Formula, Space group, Functional, Predicted bandgap [eV]
CrTi2, "I4/mcm, no. 140", ML-DFT (PBEsol), 0.00
Sn5SrAs4, "P2/m, no. 10", ML-r2SCAN meta-GGA, 0.00